Neural-network predictions for known or invented materials (not first-principles results).

Crystal  Theory  Remark  VBO (In0.1875Ga0.8125As − In0.0625Al0.9375P) [eV]
junction between InxGa1−xAs (x = 0.1875) and InxAl1−xP (x = 0.0625) grown on GaP0.9375Sb0.0625(001)  ML-HSE06+SOC  this method failed a lab check  1.30